Surrogate-model predictions

Q: What does ML-predicted r²SCAN+rVV10 give for SrPd5(10-10) with a SrTl(100) overlayer?
A: The work of separation is 2.9 J/m^2.

Task: estimate the ML-predicted r²SCAN+rVV10 result for P-3m1 HfTe2(0001) on Pm-3n V3Si(111).
Answer: work of separation 2 J/m^2

Q: What does ML-predicted r²SCAN+rVV10 give for Fm-3m Ir(111) on R-3m BaNiF6(11-20) (remark: this method failed a lab check: work of separation)?
A: The work of separation is 1.4 J/m^2.

Q: What does ML-predicted r²SCAN+rVV10 give for BaTe(100) with a Rb2O(110) overlayer?
A: The work of separation is 0.6 J/m^2.

Q: What does ML-predicted r²SCAN+rVV10 give for Ba2PbO4(001) with a LaB6(111) overlayer (remark: this method failed a lab check: work of separation)?
A: The work of separation is 1.2 J/m^2.

Q: What does ML-predicted r²SCAN+rVV10 give for β-MoTe2(001) with an α-W(110) overlayer?
A: The work of separation is 1.6 J/m^2.

Task: estimate the ML-predicted r²SCAN+rVV10 result for Bi2MoO6(100) with a LaZn5(10-10) overlayer (remark: this method failed a lab check: work of separation).
Answer: work of separation 2.4 J/m^2

Q: What does ML-predicted r²SCAN+rVV10 give for NaTmS2(0001) with a CdF2(111) overlayer?
A: The work of separation is 0.8 J/m^2.

Q: What does ML-predicted r²SCAN+rVV10 give for Fm-3m Ag(111) on R-3c Al6Ge5(10-11) (remark: this method failed a lab check: work of separation)?
A: The work of separation is 1.6 J/m^2.

Task: estimate the ML-predicted r²SCAN+rVV10 result for Rh2O3(100) with an InTe(110) overlayer (remark: this method failed a lab check: work of separation).
Answer: work of separation 1.5 J/m^2

Task: estimate the ML-predicted r²SCAN+rVV10 result for SrF2(110) with a ScPt3(111) overlayer (remark: this method failed a lab check: work of separation).
Answer: work of separation 0.9 J/m^2

Q: What does ML-predicted r²SCAN+rVV10 give for SrSn(111) with a ScSi(010) overlayer?
A: The work of separation is 1.3 J/m^2.